Machine-learning estimates, not calculations

We ran surrogate r2SCAN+rVV10 on Fm3̄m PtIn₂(110)/P4/mmm FePd(101) and found that its work of separation is 2.61 J/m².